Machine-learning estimates, not calculations

the orthorhombic PtSi(011)/hexagonal LaGa$_2$(0001) interface was studied in ML-predicted r²SCAN+rVV10, where its interfacial work of separation equals 2.74 J/m². C2/m CoGe(100) on Fm-3m Rb2SnCl6(100) was studied in ML-predicted r²SCAN+rVV10 (remark: this method failed a lab check: work of separation), where its interfacial work of separation equals 0.26 J/m².